O3ReB7 in Cmcm, orthorhombic by ML-DFT (r2SCAN) => plasma energy 1.88 eV
LaZn3As3 in R-3, rhombohedral, temperature: 300 K by ML-r²SCAN+rVV10 => k_L (no isotope scattering) 2.98 W/(m·K)
CdAl2S4 in R-3m, rhombohedral, v_Al by ML-r²SCAN+rVV10 with HSE06 band edges (remark: further charges may be stable) => (+/0) donor level above the valence band 0.47 eV
crystalline Ti3Nb electrode on a-Al2O3, with 7 interfacial O atoms per nm² by ML-DFT (r2SCAN) (remark: a learned potential made the glass) => rigid work of separation 2.31 J m⁻²
BaCaSb2Pd4 in Fm-3m, Ba and Pd on each other's sites, charge: 0 by ML-DFT (r2SCAN) => total energy change on exchanging the positions of two nearby atoms 2.97 eV
Re2P5 in P-1 by ML-r²SCAN, quasi-harmonic to first order => average linear CTE at 300 K (r2SCAN) 5.0 10⁻⁶/K
Si3Ge(112) [diamond structure (110)] on top of cubic C(100) by ML-r²SCAN+rVV10 with HSE06 band edges => valence-band offset (Si3Ge minus C) 0.59 eV
RuO2(100)/CaGeN2(100) interface by ML-r²SCAN+rVV10 (remark: this method failed a lab check) => work of separation 2.67 J m⁻²
Si0.77Ta0.23O1.591N0.349 glass by ML-DFT (r2SCAN) (remark: a learned potential made the glass) => estimated energy gap including band tails 2.67 eV
Sc6Zn5Sn in Cmmm, orthorhombic by ML-DFT (r2SCAN) => bulk modulus B_0 81 GPa
ZnTe(001)–Ta5Sb4 interface by ML-DFT (r2SCAN) => interfacial energy σ 0.97 J m⁻²
Ti2Cr3N5 in R-3m, neutral N vacancy, N-rich by ML-DFT (r2SCAN) => defect formation energy 1.82 eV
Mn3Al2Ti3O12 in Ia-3d, cubic by ML-r²SCAN+U => modulus of elasticity in shear 63 GPa
NaPd3Ge2 in Imma, orthorhombic, v_Na^×, at the Na-rich extreme by ML-DFT (r2SCAN) => defect formation energy 1.58 eV
Pd6Cu3Ag2 in R-3m, rhombohedral by ML-DFT (r2SCAN) => estimated energy gap 0.00 eV
PbTiO3/LaAl0.5Y0.5O3 (substrate: YGaO3(001)) by an ML model of a dielectric-dependent hybrid + SOC (remark: this method failed a lab check) => valence-band offset (PbTiO3 minus LaAl0.5Y0.5O3) 1.26 eV